Surrogate-model predictions

formula & functional & remark & work per unit area to separate the interface into two free surfaces [J m⁻²] \\
\hline
Pm-3m YB6(110) on Pm-3m NiAl(110) & estimated r2SCAN+rVV10 & - & 2.84 \\
P6/mmm ThNi2(0001) on Pm-3n W(100) & estimated r2SCAN+rVV10 & - & 5.26 \\
Cu$_3$Au(100) [Pm$\bar{3}$m] grown on Hf$_5$Ge$_3$(10$\bar{1}$0) [P6$_3$/mcm] & estimated r2SCAN+rVV10 & - & 3.74 \\
MoO$_2$(101) [P4$_2$/mnm] grown on NbRu(111) [P4/mmm] & estimated r2SCAN+rVV10 & - & 3.35 \\
FeRh(111) [Pm$\bar{3}$m] grown on RuAl(110) [Pm$\bar{3}$m] & estimated r2SCAN+rVV10 & - & 3.86 \\
YCu$_5$(10$\bar{1}$0) [P6/mmm] grown on Ag$_3$Sn(100) [Pmmn] & estimated r2SCAN+rVV10 & - & 2.22 \\
P-3m1 Ti2O(10-10) on I4/mcm CuAl2(101) & estimated r2SCAN+rVV10 & - & 3.52 \\
Pt(100) [Fm$\bar{3}$m] grown on K$_2$Te(110) [Fm$\bar{3}$m] & estimated r2SCAN+rVV10 & this method failed a lab check: work of separation & 1.5 \\
Y$_3$Ge$_4$(001) [Cmcm] grown on Fe(111) [Im$\bar{3}$m] & estimated r2SCAN+rVV10 & - & 2.99 \\
Fm-3m Fe3Si(100) on P4/mbm V3B2(201) & estimated r2SCAN+rVV10 & - & 4.79 \\
NbPd$_3$(001) [I4/mmm] grown on CuAu$_3$(100) [Pm$\bar{3}$m] & estimated r2SCAN+rVV10 & - & 4.42 \\
HfSiO$_4$(101) [I4$_1$/amd] grown on AgI(110) [F$\bar{4}$3m] & estimated r2SCAN+rVV10 & - & 0.57 \\
Fm-3m LuS(100) on P42/mnm GeO2(110) & estimated r2SCAN+rVV10 & this method failed a lab check: work of separation & 2.29 \\
Cu(111) [Fm$\bar{3}$m] grown on BeTe(110) [F$\bar{4}$3m] & estimated r2SCAN+rVV10 & this method failed a lab check: work of separation & 1.14 \\
VTc(100) [Pm$\bar{3}$m] grown on ThSe$_2$(101) [Pnma] & estimated r2SCAN+rVV10 & this method failed a lab check: work of separation & 2.25 \\
Hf(0001) [P6$_3$/mmc] grown on AgIn$_5$Se$_8$(001) [P$\bar{4}$2m] & estimated r2SCAN+rVV10 & this method failed a lab check: work of separation & 2.74 \\
ThSe(100) [Fm$\bar{3}$m] grown on NaF(100) [Fm$\bar{3}$m] & estimated r2SCAN+rVV10 & this method failed a lab check: work of separation & 0.29 \\
CoGa$_3$(100) [P4$_2$/mnm] grown on Pt(100) [Fm$\bar{3}$m] & estimated r2SCAN+rVV10 & - & 4.42 \\
P63/mmc Ti(0001) on Pm-3m NdCd(100) & estimated r2SCAN+rVV10 & - & 2.84 \\
ScPt$_3$(110) [Pm$\bar{3}$m] grown on MgAu(110) [Pm$\bar{3}$m] & estimated r2SCAN+rVV10 & - & 3.31 \\
WB$_2$(0001) [P6$_3$/mmc] grown on CaMoO$_4$(101) [I4$_1$/a] & estimated r2SCAN+rVV10 & this method failed a lab check: work of separation & 1.56 \\
TmTl(111) [Pm$\bar{3}$m] grown on Ta$_2$Te$_3$(20$\bar{1}$) [C2/m] & estimated r2SCAN+rVV10 & - & 1.36 \\
P42/ncm AuBr(001) on Fddd Sc2S3(001) & estimated r2SCAN+rVV10 & - & 0.28 \\
C2/m In2Ge2O7(110) on I4/mmm K2HgO2(001) & estimated r2SCAN+rVV10 & - & 0.44 \\
LaBi(100) [Fm$\bar{3}$m] grown on Ti$_5$Si$_4$(101) [P4$_1$2$_1$2] & estimated r2SCAN+rVV10 & - & 1.62 \\
IrGe$_4$(0001) [P3$_1$21] grown on NiAs(10$\bar{1}$1) [P6$_3$/mmc] & estimated r2SCAN+rVV10 & - & 2.22 \\
tetragonal K₂PtCl₄ (001)/orthorhombic Ba₂ZnSb₂ (010) stack & estimated r2SCAN+rVV10 & - & 0.42 \\
IrO$_2$(100) [P4$_2$/mnm] grown on Ru(10$\bar{1}$0) [P6$_3$/mmc] & estimated r2SCAN+rVV10 & - & 3.44 \\
Ag$_2$F(01$\bar{1}$1) [P$\bar{3}$m1] grown on CoPt(001) [P4/mmm] & estimated r2SCAN+rVV10 & - & 1.97 \\
P2/c MgWO4(010) on F-43m ErAuSn(110) & estimated r2SCAN+rVV10 & - & 1.07 \\
MoSi$_2$(001) [I4/mmm] grown on Rh(111) [Fm$\bar{3}$m] & estimated r2SCAN+rVV10 & - & 5.21 \\
Fm-3m YSb(100) on I4/mmm Ca4Bi2O(001) & estimated r2SCAN+rVV10 & this method failed a lab check: work of separation & 0.48 \\